Machine-learning estimates for materials that may not exist

We ran ML-DFT (r2SCAN) on YAu4Co6 in P-6m2 and found that its K_0 is 145 GPa. We ran ML-DFT (r2SCAN) on YHf2Ni6Ge5 in Pnnn and found that its ρ(300 K) is 60 μΩ cm. We ran ML-DFT (r2SCAN) on the (30-31) surface of SrGaBi2 in P6/mmm and found that its surface energy γ is 0.36 J m⁻². When the neutral nitrogen vacancy in titanium tantalum nitride Ti3TaN4 in Pm-3m (N-rich regime) is calculated with ML-DFT (r2SCAN), the E_form is 2.19 eV. We ran ML-r2SCAN+rVV10 on the (111) surface plane of rubidium copper bromide RbCuBr2 in C2/c and found that its surface energy γ is 0.23 J m⁻². We ran ML-DFT (r2SCAN) on the (10-10) surface plane of intermetallic SrZn2Sn6 in P-31m and found that its work function Φ is 3.88 eV. We ran ML-DFT (r2SCAN) on Ca3B2N4 in P212121 (at 300 K) and found that its monoisotopic lattice thermal conductivity is 2.16 W m-1 K-1. We ran ML-DFT (r2SCAN) on intermetallic La4CuAl in P6mm and found that its ρ(300 K) is 197 μΩ cm. When the lanthanum sulfide La4S3 in I-43d is calculated with ML-optB88-vdW, the enthalpy of formation is -1.90 eV per atom. When Pt(111) in contact with KCl(001) (rock salt type) is calculated with ML-r2SCAN+rVV10 (remark: this method failed a lab check), the ideal work of separation is 0.50 J m⁻². When the (100) surface of Ca2GeO4 in Pnma (from the bulk band edges) is calculated with ML-r2SCAN+rVV10, the valence band maximum below the vacuum level is 4.87 eV. We ran ML-r2SCAN+U+rVV10 and PBEsol+U on the manganese indium bromide MnInBr3 in Pnma and found that its electronic dielectric constant is 5.44.